Surrogate-model predictions for materials that may not exist

[ML-r²SCAN+rVV10 with HSE06 band edges] film of Mg(10-11) (P63/mmc) on CsF(100) (Fm-3m) (remark: this method failed a lab check): electron barrier = 1.37 eV
[ML-DFT (r2SCAN)] amorphous SiO2/HfO2 with an oxide layer of 75% Na and 25% U (remark: a learned potential made the glass; this method failed a lab check; the HfO2 is largely crystalline): threshold shift = -1.168 V
[ML-DFT (r2SCAN)] amorphous SiO2/HfO2 stack with a layer of molybdenum oxide at a cation areal density of 10.9×10¹⁴ cm⁻² (remark: a learned potential made the glass; this method failed a lab check; the HfO2 is largely crystalline): threshold shift = -0.245 V
[ML-r²SCAN+rVV10] amorphous Si65O15Ir14B6 at 2.613 g/cm³ (remark: a learned potential made the glass): formation energy = -0.48 eV/atom
[ML-r²SCAN+rVV10 with HSE06 band edges] Fm-3m NiSi2(111) on Pn-3m Cu2O(111) (remark: this method failed a lab check): electron barrier = 0.81 eV
[ML-r²SCAN+rVV10] K2PtSb2 (space group Immm), at a temperature of 300 K: isotopically pure lattice thermal conductivity = 1.11 W/(m K)
[ML-DFT (r2SCAN)] RhBi2 contact on AlP(110): interface energy = 0.86 J/m²
[ML-DFT (r2SCAN)] Ca3HfNb3N8 (space group R-3m): bulk modulus = 185 GPa